Estimates, from a fitted model

compound | ML-estimated melting point [K]
Na4GeS4 is 1023
OsSnAg2Se4 is 1039
La14Te6S3N8 is 1848
NF3 is 76.7
FeK3F6 is 1063
CrNd2O6 is 1758
MnBr3 is 676
Zn10Si3Mn7 is 1177
HgSrSe2 is 1176
AsPbS3 is 830
PtAlFe is 1551
H4MoO is 565
I2Pb2S [R-3m] is 839
Na4Ge23 is 715
In4Te3Pb is 801
Ni3Zr5 is 1419
Ni3Ge7 is 958
TlBrO3 is 598
Ag2Al2MnS6 is 1163
In6Ca4C6S2O31 is 1352
Tl2SiSb2S6 is 809
Sr0.05Eu0.95YSi4N7 is 2183
Os3Nd4 is 1418
PbRb8O6 is 985
LiBrO3 is 567
PtSe is 1503
LaTbO3 [Pnma] is 2536
Ir8Pr26In9 is 1183
Zr3I2C2N6 is 1442
Zn3MnSe4 [P63mc] is 1534
HgCeCs6Br11 is 813
Na2TeI6 is 689